Estimated by a model fitted to DFT

rock-salt MgO, interstitially diffusing S carrying total charge -2 by ML-estimated r2SCAN → hopping barrier for long-range diffusion 1.88 eV
alpha-Al2O3 (R-3c), P in place of one Al atom next to Si on the Al site by estimated HSE06 → binding energy associated with P_Al(-2) + Si_Al(-1) → P_Al–Si_Al(-3) 1.79 eV
α-quartz SiO2, complex of magnesium on the silicon site and interstitial oxygen by surrogate HSE06 → binding energy in the neutral charge state 2.5 eV
4H-SiC, substitutional Ag on the C site as a nearest neighbour of substitutional Sc on the Si site by ML-estimated HSE06 (remark: shallow levels aren't counted) → CBM-referenced depth of ε(+2/+1) 2.86 eV
monoclinic HfO2, nearest-neighbor pair of a Fe_i interstitial and scandium substituting for hafnium by ML-predicted HSE06 → fixed-charge binding energy for Sc_Hf(-1) + Fe_i(+4) → Sc_Hf–Fe_i(+3) 1.48 eV
diamond cubic Si (Fd-3m), Cl_i-Co_i pair by ML-estimated HSE06 (remark: shallow levels aren't counted) → ε(+1/0) referenced to the valence band edge 0.67 eV
wurtzite AlN (P63mc), Te substituting for N next to S at a site normally held by N by surrogate HSE06 (remark: shallow levels aren't counted) → +1/0 transition level relative to the CBM (downward) 0.64 eV
wurtzite GaN, Hf_Ga substitutional defect next to interstitial F by estimated HSE06 → fixed-charge binding energy for Hf_Ga(+1) + F_i(-1) → Hf_Ga–F_i(0) 1.03 eV